Machine-learning estimates, not calculations

crystal & symmetry & system & functional & result \\
\hline
bixbyite In$_2$O$_3$ & Ia$\bar{3}$, no. 206 & hafnium atom occupying an indium lattice site neighboring a vanadium interstitial defect & ML-predicted DFT-HSE06 & binding energy (positive if they attract) (Hf_In(+1) + vanadium_i(+3) → Hf_In–vanadium_i(+4)) -1.07 eV \\
zinc-blende GaP & - & Cl_i-Li_i complex & surrogate HSE06 & binding energy (Fermi level at the valence band's top) -0.03 eV \\
corundum (Al2O3) & - & S_O-H_i complex & ML-estimated HSE06 & binding energy for all-neutral constituents 0.07 eV \\
rhombohedral LaAlO3 & - & nearest-neighbor pair of a S_O substitution and O replacing an Al atom & ML-estimated HSE06 & neutral binding energy 1.73 eV \\
monoclinic ZrO2 & - & first-neighbour pair formed by a single W atom replacing Zr and the In_Zr substitutional defect & estimated HSE06 & defect-pair binding energy for In_Zr(-1) + W_Zr(+2) → In_Zr–W_Zr(+1) 0.6 eV \\
Hf0.5Zr0.5O2 in hafnia's polar orthorhombic form, with Hf and Zr in alternate (001) planes & - & B replacing a Zr atom next to a H interstitial & ML-HSE06 & neutral-state association energy 5.39 eV \\
rutile SnO2 & - & Si_Sn substitutional defect next to C substituting for O & ML-HSE06 & binding energy (Fermi level at the conduction band's bottom) 0.62 eV \\
diamond & - & B_C-H_i pair & surrogate HSE06 & binding energy for E_F pinned at the valence band's top 2.07 eV \\
α-quartz SiO2 & - & nearest-neighbor pair of an extra, interstitial Cu atom and Fe replacing a Si atom & ML-HSE06 & charge-conserving binding energy for Fe_Si(-1) + Cu_i(-1) → Fe_Si–Cu_i(-2) -0.22 eV \\
w-AlN & - & nearest-neighbor pair of gallium substituting for nitrogen and substitutional carbon on the aluminum sublattice & ML-predicted HSE06 & association energy for C_Al(+1) + Ga_N(+4) → C_Al–Ga_N(+5) 1.48 eV \\
4H-SiC & P63mc & first-neighbour pair formed by the Si monovacancy and a single Sr atom replacing Si & ML-estimated HSE06 & neutral-state association energy 2.65 eV \\
CuAu-I ordered InGaAs2 & P-4m2 & W occupying one In site paired with Cu at an interstitial site at nearest-neighbour distance, an ordered alloy & ML-HSE06 & fixed-charge binding energy for W_In(+1) + Cu_i(+1) + 2 e⁻ → W_In–Cu_i(0) 0.03 eV \\
zinc-blende InP & - & Ga_P-La_In complex & ML-estimated HSE06 & energy lowering upon pairing, Ga_P(+1) + La_In(0) → Ga_P–La_In(+1) 0.26 eV \\
B1 MgO & - & complex of a P_Mg substitution and substitutional Ti on the Mg sublattice & estimated HSE06 & association energy for P_Mg(0) + Ti_Mg(0) → P_Mg–Ti_Mg(0) 1.17 eV \\
InGaZnO4 & P2/m & complex of B substituting for Zn and Y on the Zn site, an ordered alloy & ML-predicted HSE06 & neutral complex dissociation energy -0.03 eV \\
zircon, ZrSiO4 & - & As_Zr-Mo_Zr complex & ML-predicted HSE06 & binding energy at E_F = mid-gap -0.16 eV \\
monoclinic HfO2 & - & Cr_i defect as a nearest neighbour of one Al atom in place of a host Hf atom & ML-predicted HSE06 & binding energy in the neutral charge state 4.05 eV \\
silicon & - & single Ag atom replacing Si next to a single O interstitial & surrogate HSE06 & equilibrium binding energy at the conduction band's bottom 0.48 eV \\
wurtzite GaN & P63mc & Be_i-Li_i pair & ML-HSE06 & binding energy (positive if they attract) (Be_i(+2) + Li_i(+1) + 2 e⁻ → Be_i–Li_i(+1)) -0.13 eV \\
BN & F-43m & complex of substitutional Be on the B sublattice and a Mn atom occupying a B site & estimated HSE06 & pair binding energy (Be_B(-1) + Mn_B(+1) → Be_B–Mn_B(0)) 0.9 eV \\
antiferrodistortive SrTiO3 & - & Zn_Sr-F_i pair & ML-predicted HSE06 & neutral binding energy 0.31 eV \\
zinc-blende GaAs & F-43m & one Se atom in place of a host As atom directly beside Si substituting for As & estimated HSE06 & energy gain upon Se_As(+1) + Si_As(-1) → Se_As–Si_As(0) 0.28 eV \\
β-Ga2O3 & - & interstitial Na atom next to a single Fe interstitial & surrogate HSE06 & binding energy (positive if they attract) (Fe_i(0) + Na_i(+1) → Fe_i–Na_i(+1)) 0.16 eV \\
sinoite (Si2N2O) & - & S occupying one N site paired with substitutional Ga on the N site at nearest-neighbour distance & surrogate HSE06 & binding energy of the +1 complex 0.44 eV \\